Estimates for ideal, clean interfaces

Crystal; Theory; Remark; Work of separation [J/m2]
P-421c Pd4S(001)/I4/mcm Hf2Ge(101) interface; ML-r²SCAN+rVV10; -; 4.67
Pm-3m LaCd(111) on P42/mnm GeO2(100); ML-r²SCAN+rVV10; this method failed a lab check: work of separation; 2.24